Q: What does ML-r²SCAN with HSE06 band edges give for a ZrNi/aluminum nitride (000-1) Schottky junction (remark: this method failed a lab check)?
A: The EF − Ev at the interface is 3.7 eV.

Q: What does ML-r²SCAN+rVV10 give for monoclinic Bi2FeCrBa3O9 (C2, monoclinic)?
A: The density-of-states mass md* for holes is 4 m_0.

Task: estimate the ML-r²SCAN+rVV10 result for tetragonal Sn2CdMgP4 (I-4, tetragonal).
Answer: cohesive energy including spin-orbit coupling 3.3 eV/atom

Q: What does ML-r²SCAN+rVV10 give for TiN(001) on Mo-ended SrMoO3(001) (cubic perovskite structure)?
A: The equilibrium interface separation deq is 2.1 Å.

Task: estimate the ML-DFT (r2SCAN) result for ScPtNiIn (F-43m).
Answer: estimated E_gap with SO coupling 0.0 eV

Task: estimate the ML-DFT (r2SCAN) result for rhombohedral W2NbHf2C5 (R-3m, rhombohedral).
Answer: DOS at EF 0.29 per eV per atom

Q: What does ML-DFT (r2SCAN) give for hexagonal Al3PdSc3Si2 (P-62m, hexagonal) (remark: probably metallic, and in good metals electrons carry most of the heat)?
A: The minimum lattice thermal conductivity is 1.3 W/(m K).

Task: estimate the ML-DFT (r2SCAN) result for a neutral C monovacancy in rhombohedral WTi4C5 (R-3m, rhombohedral) (C-rich).
Answer: unrelaxed defect formation energy 0.8 eV